Crystal; Space group; Case; Theory; Result
FeMnNb₂O₇; C2, monoclinic; 300 K; ML-r²SCAN+U; median vg (heat carriers) 2.7 km/s
Al₃Cu₂RhO₈; Cmc2₁, orthorhombic; 300 K; ML-r²SCAN+U; median vg (heat carriers) 3.7 km/s
Na₈Bi₂PdO₁₀; C2/c, monoclinic; -; ML-r2SCAN; C33 127 GPa
LaNi₂ (100) [Fd3̄m] with a LaCuO₃ (112̄0) [R3̄c] overlayer; -; -; ML-r²SCAN+rVV10; work function of LaCuO₃ minus that of LaNi₂ 2.9 eV
InSnVCl₆; P312, trigonal; -; ML-r²SCAN+U+rVV10; electron effective mass along the c axis 4 m₀
C₆I₂F₄; P2₁/c, monoclinic; -; ML-r²SCAN with spin–orbit coupling; valence-band linear Rashba/Dresselhaus spin-splitting coefficient 0.000 eV Å
Th₂Ni₃B₆; P6̄2m, hexagonal; -; ML-r2SCAN; imaginary part of the interband dielectric function at 5 eV 9
AgPd; C2/m, monoclinic; -; ML-r²SCAN+rVV10; unscreened Drude ħω_p 5.9 eV
K (110) on top of Na₂O (111); -; -; ML-r²SCAN+rVV10; interfacial distance 2.9 angstrom
ScTa₃S₆; P6₃/mcm, hexagonal; -; ML-r2SCAN; polaron-renormalized hole effective mass 0.4 m₀
MnNbTe; F4̄3m, cubic; -; ML-r²SCAN+rVV10 shifted to the HSE06 gap; V-number 7
NaCrV₄O₁₂; C2/c, monoclinic; -; ML-r²SCAN+U; gap to the next-higher conduction band in the same spin channel 0.0 eV
dipotassium disulfide; Immm, orthorhombic; -; ML-r²SCAN+rVV10; electron effective mass along the c axis 0.7 m₀
Zr6Sc4Ti5S20; C2/m; -; ML-r2SCAN; DOS at the Fermi level 0.33 per eV per atom
La4Ni6B3Sb3O24; R3; -; ML-r²SCAN+U shifted to the HSE06 gap; ordinary refractive index at 589 nm 2.0
Nb4InSbC2; P-6m2; -; ML-r2SCAN; reflectivity at 633 nm 51 %